amorphous B₂O₃-SiO₂ (molar ratio 46:54); ML-r2SCAN+rVV10 (remark: a learned potential made the glass); energy of formation ΔEf: -2.70 eV/atom
amorphous B59Bi30Ge11 oxide; ML-r2SCAN+rVV10 (remark: a learned potential made the glass); energy of formation ΔEf: -2.04 eV/atom
amorphous Hf62La27Al11 oxynitride with 43% N; ML-r2SCAN+rVV10 (remark: a learned potential made the glass); energy of formation ΔEf: -2.79 eV/atom
amorphous In₂O₃-Ga₂O₃-Al₂O₃-SnO₂ (molar ratio 45.5:17.9:15.2:21.4); ML-r2SCAN+rVV10 (remark: a learned potential made the glass); energy of formation ΔEf: -2.05 eV/atom